Approximate values from a learned model for materials that may not exist (not calculations):

Within an ML model of the study of a defect (r2SCAN, against HSE06's band edges), interstitial H in Ra2AlTaO6 (Fm-3m) (remark: further charges may be stable) is found to have an energy of formation of the defect with the Fermi energy at the gap centre, in the growth limit that favours it of 1.43 eV.

P63/mmc Zr3Al3C5(0001) on Fm-3m NaBr(100) was studied in ML-r2SCAN+rVV10 with HSE06 band edges (remark: this method failed a lab check), where its n-type SBH equals 0.64 eV.

a (100)-oriented orthorhombic Ta2PbCs2O7 surface (Imm2) was studied in ML-DFT (r2SCAN), where its ionization potential (IP) equals 3.64 eV.

Within ML-r2SCAN+rVV10 with HSE06 band edges, a film of monoclinic Nb6C5(110) on rhombohedral Th3N4(01-15) (remark: this method failed a lab check) is found to have an n-type SBH of 0.63 eV.

Within ML-r2SCAN on a learned potential's paths, Li diffusing interstitially in orthorhombic Li2Si2O5 (Aem2) (ion charge: 2, path: the easiest) is found to have a migration energy of 0.61 eV.

orthorhombic Ti2Mg2Nd2Ba2O11 (Pmc2_1) was studied in ML-HSE06, on the structure from r2SCAN+U, where its high-frequency dielectric constant ε∞ equals 4.29.

bilayer ThCu2S4 was studied in ML-r2SCAN+rVV10 (remark: this method failed a lab check), where its interfacial work of separation equals 0.365 J/m2.

A K vacancy (V_K) in trigonal SnK2P2S6 (P-3) (in the growth regime where the defect forms most readily) was studied in ML-r2SCAN+rVV10 with HSE06 band edges (remark: further charges may be stable), where its formation energy ΔEf with the Fermi level at the center of the bandgap equals 0.43 eV.

trigonal Nb6Ti2PH10O (P321) was studied in ML-hybrid DFT (HSE06), where its estimated electronic band gap equals 0.00 eV.

orthorhombic Pt6VMn2Sr3O16 (Cmcm) was studied in ML-DFT (r2SCAN), where its static dielectric constant κ equals 14.3.

the tetragonal RbAlF4(100)/cubic CsPbCl3(100) interface was studied in ML-r2SCAN+rVV10 (remark: this method failed a lab check), where its separation work equals 0.41 J/m2.

monoclinic YBiAg2S4 (P2/m) was studied in ML-hybrid DFT (HSE06), where its high-frequency dielectric constant ε∞ equals 9.1.

Within ML-DFT (r2SCAN), the (001) surface of Ba2Rh2Ge (C2/c) is found to have a work function of 2.11 eV.

P42/mnm IrO2(101) on Pnnm CaCl2(010) was studied in ML-r2SCAN+rVV10 with HSE06 band edges (remark: this method failed a lab check), where its n-type SBH equals 4.12 eV.

a (110)-oriented monoclinic Pt16BaCa15O48 surface (Cm) was studied in ML-DFT (r2SCAN), where its surface energy per unit area equals 1.48 J/m2.

Within ML-r2SCAN with HSE06 band edges, Fe3Si on Si(100) (remark: this method failed a lab check) is found to have an n-type SBH of 0.51 eV.